Estimates for ideal, clean interfaces

formula  theory  remark  work of separation [J/m²]
Ta2C (10-10)/ZnSiN2 (010) interface  estimated r2SCAN+rVV10  this method failed a lab check: work of separation  3.51
ErAs (100)/rhombohedral CuAlO2 (01-12) interface  estimated r2SCAN+rVV10  this method failed a lab check: work of separation  0.89
WB (001)/BiFeO3 (11-20) interface  estimated r2SCAN+rVV10  this method failed a lab check: work of separation  1.95
P42/mnm MgF2(100) on P-3m1 Sm2O2S(01-11)  estimated r2SCAN+rVV10  -  0.8
CoGa (110)/LiCoO2 (10-14) interface  estimated r2SCAN+rVV10  this method failed a lab check: work of separation  1.6
Pm-3m BaMoO3(110) on Fm-3m LiF(100)  estimated r2SCAN+rVV10  this method failed a lab check: work of separation  0.45
rhombohedral Al2O3 (01-12)/YAlO3 (001) interface  estimated r2SCAN+rVV10  -  1.81
LuMg (100)/AlN (10-10) interface  estimated r2SCAN+rVV10  this method failed a lab check: work of separation  2.48
W5Si3 (101)/Zn2PN3 (100) interface  estimated r2SCAN+rVV10  this method failed a lab check: work of separation  2.19
PdAs2 (110)/Y3Ge5 (001) interface  estimated r2SCAN+rVV10  -  1.92
Nb3Al2C (110)/Rh (111) interface  estimated r2SCAN+rVV10  -  4.97
Sr (0001)/SnS2 (0001) interface  estimated r2SCAN+rVV10  this method failed a lab check: work of separation  1.67
interface between Cu3Au (111) and TaC (110) (rock salt structure)  estimated r2SCAN+rVV10  this method has passed no lab check, and failed one on pairs that react  3.62
TaC (100)/HfO2 (010) (Pbca) interface  estimated r2SCAN+rVV10  this method failed a lab check: work of separation  1.74
W2C (101)/ZrGe (001) interface  estimated r2SCAN+rVV10  -  3.83
R-3c AlF3(0001) on P21 Te2O5(100)  estimated r2SCAN+rVV10  -  1.46
V3Si (110)/SrTiO3 (110) interface  estimated r2SCAN+rVV10  this method failed a lab check: work of separation  2.58
interface between Hf (0001) and InTaO4 (010) (wolframite structure)  estimated r2SCAN+rVV10  this method failed a lab check: a work of adhesion's change between two substrates  3.33
LaSb (100)/NiTe2 (0001) interface  estimated r2SCAN+rVV10  -  0.79
As2Se3 (010)/PtO2 (010) interface  estimated r2SCAN+rVV10  -  1.25
V(110) on AlF3(01−12) (rhombohedral trifluoride structure)  estimated r2SCAN+rVV10  this method failed a lab check: a work of adhesion's change between two substrates  1
Fm-3m Co(100) on Pm-3m LaPb3(100)  estimated r2SCAN+rVV10  -  2.68
MnBi (10-10)/Ba3MgNb2O9 (11-20) interface  estimated r2SCAN+rVV10  this method failed a lab check: work of separation  0.75
Ca(001) on ZrSiO4(100) (zircon structure)  estimated r2SCAN+rVV10  this method failed a lab check: a work of adhesion's change between two substrates  1.36
ScNiSb (100)/BaSnO3 (100) interface  estimated r2SCAN+rVV10  -  2.19
Cmcm Fe3Al2Si4(010) on P-3m1 Ba3MgNb2O9(11-20)  estimated r2SCAN+rVV10  this method failed a lab check: work of separation  1.87
Cr (110)/CaZn2P2 (10-11) interface  estimated r2SCAN+rVV10  this method failed a lab check: work of separation  2.19
Fdd2 Y3Ge5(010) on R-3m NaN3(01-12)  estimated r2SCAN+rVV10  this method failed a lab check: work of separation  0.61
Cmce P(010) on C2/c Y2GeO5(20-1)  estimated r2SCAN+rVV10  -  0.36
YZn (111)/Ba2ZrO4 (001) interface  estimated r2SCAN+rVV10  this method failed a lab check: work of separation  1.55
Cu2GeTe3 (010)/Ba3Nb2O8 (0001) interface  estimated r2SCAN+rVV10  this method failed a lab check: work of separation  0.34
I4/mmm In(101) on R-3m Ba2NF(01-12)  estimated r2SCAN+rVV10  this method failed a lab check: work of separation  0.58